These calculated values have been blurred a little, so none is exact

With approximate HSE06, we obtain for a complex of a single Cu interstitial and Mg on the Hf sublattice at nearest-neighbour separation in monoclinic HfO2 a ε(-1/-3) above the valence band maximum of 5.67 eV.